Estimated by a model fitted to DFT

surrogate DFT-HSE06 predicts that a C substitutional on As neighboring a Cl interstitial (C$_{\mathrm{As}}$–Cl$_{\mathrm{i}}$) in GaAs has a binding energy E$_{b}$ (neutral defects, energy released on pairing) of 1.62 eV.
ML-estimated DFT-HSE06 gives a H interstitial neighboring a Mn interstitial (H$_{\mathrm{i}}$–Mn$_{\mathrm{i}}$) in θ-Al$_{2}$O$_{3}$ a binding energy E$_{b}$ (H$_{\mathrm{i}}^{•}$ + Mn$_{\mathrm{i}}^{×}$ → (H$_{\mathrm{i}}$-Mn$_{\mathrm{i}}$)$^{•}$, energy released on pairing) of 0.98 eV.
surrogate DFT-HSE06 predicts that Lu on Hf's site next to interstitial Ni in monoclinic HfO2 [P21/c] (remark: shallow levels aren't counted) has a transition level ε(-1/-2) measured down from the CBM of 0.18 eV.
ML-estimated DFT-HSE06 predicts that a La substitutional on Ga neighboring a P substitutional on N (La$_{\mathrm{Ga}}$–P$_{\mathrm{N}}$) in GaN has a binding energy E$_{b}$ (p-type limit, E$_{F}$ = E$_{v}$, energy released on pairing) of 0.77 eV.
ML-predicted DFT-HSE06 gives Ti on Zr's site next to W on Zr's site in monoclinic ZrO2 [P21/c] a binding energy E$_{b}$ (Ti$_{\mathrm{Zr}}^{×}$ + W$_{\mathrm{Zr}}^{•}$ → (Ti$_{\mathrm{Zr}}$-W$_{\mathrm{Zr}}$)$^{•}$, energy released on pairing) of 0.14 eV.
ML-DFT-HSE06 gives a Li substitutional on Ga neighboring a vacancy on the Ga sublattice (Li$_{\mathrm{Ga}}$–V$_{\mathrm{Ga}}$) in β-Ga$_{2}$O$_{3}$ [C2/m, no. 12] a binding energy E$_{b}$ (Fermi level at the host's own trapped hole's level, energy released on pairing) of 0.91 eV.
estimated DFT-HSE06 predicts that interstitial N (N$_{\mathrm{i}}$) diffusion in bixbyite In$_{2}$O$_{3}$ [Ia$\bar{3}$, no. 206] (1+ charge state) has a migration barrier of 1.97 eV.
ML-DFT-HSE06 predicts that a Cl substitutional on C neighboring a Na interstitial (Cl$_{\mathrm{C}}$–Na$_{\mathrm{i}}$) in 4H-SiC [P6$_{3}$mc, no. 186] (remark: shallow levels aren't counted) has a transition level ε(+2/+1) measured from the VBM of 2.07 eV.
surrogate DFT-HSE06 gives a Fe substitutional on Ti neighboring a Ga substitutional on Ti (Fe$_{\mathrm{Ti}}$–Ga$_{\mathrm{Ti}}$) in rutile TiO$_{2}$ a binding energy E$_{b}$ (Fe$_{\mathrm{Ti}}^{•}$ + Ga$_{\mathrm{Ti}}^{•}$ → (Fe$_{\mathrm{Ti}}$-Ga$_{\mathrm{Ti}}$)$^{••}$, energy released on pairing) of 0.29 eV.
ML-predicted DFT-HSE06 predicts that a Cu interstitial neighboring a N interstitial (Cu$_{\mathrm{i}}$–N$_{\mathrm{i}}$) in Si (remark: shallow levels aren't counted) has a transition level ε(+1/0) measured from the VBM of 0.14 eV.
surrogate DFT-HSE06 gives a Ti substitutional on Zr neighboring a H interstitial (Ti$_{\mathrm{Zr}}$–H$_{\mathrm{i}}$) in HfZrO$_{4}$ [Pc, no. 7] (ordered alloy) a binding energy E$_{b}$ (E$_{F}$ = E$_{v}$ + E$_{g}$/2, energy released on pairing) of 0.17 eV.
estimated DFT-HSE06 gives a Ca substitutional on In neighboring a Ti substitutional on In (Ca$_{\mathrm{In}}$–Ti$_{\mathrm{In}}$) in InGaZnO$_{4}$ [P2/m, no. 10] (ordered alloy) a binding energy E$_{b}$ (E$_{F}$ = E$_{v}$ + E$_{g}$/2, energy released on pairing) of 0.49 eV.